Learned estimates of DFT results for materials that may not exist (not first-principles results):

We ran ML-r²SCAN on rhombohedral Ni2Co17 (space group R-3m, #166) and found that its largest atomic moment is 2.08 μB.
We ran ML-r²SCAN on cubic Sr6CrO8 (space group Fm-3m, #225) and found that its largest atomic moment is 1.93 μB.
When monoclinic CuCd2O3 (space group Cc, #9) is calculated with ML-r²SCAN, the largest atomic moment is 0.59 μB.
We ran ML-r²SCAN on tetragonal Cu2VO4F (space group P4/nmm, #129) and found that its largest atomic moment is 0.65 μB.
When orthorhombic ZnO(VO4) (space group Ama2, #40) is calculated with ML-r2SCAN+U, the largest atomic moment is 0.71 μB.
When orthorhombic Co17Ni7Sn5Ge2 (space group Immm, #71) is calculated with ML-r²SCAN, the largest atomic moment is 1.99 μB.
When tetragonal Al8Ru2Rh (space group P4_2/mbc, #135) is calculated with ML-r²SCAN, the largest atomic moment is 0.218 μB.
We ran ML-r2SCAN+rVV10 on Rb2VSe3 (space group C2/m) and found that its largest atomic moment is 0.82 μB.
We ran ML-r²SCAN on orthorhombic Co3As4P2Pt3 (space group Pmn2_1, #31) and found that its largest atomic moment is 0.56 μB.
We ran ML-GGA-PBEsol on tetragonal TiOCo4Zn2 (space group P4/mmm, #123) and found that its largest atomic moment is 0.69 μB.
When monoclinic Ni11NbO8(GaO3)4 (space group C2/c, #15) is calculated with ML-r2SCAN+U, the largest atomic moment is 1.70 μB.
We ran ML-r²SCAN on tetragonal Sr3Fe4Rh2P6 (space group I4/mmm, #139) and found that its largest atomic moment is 2.29 μB.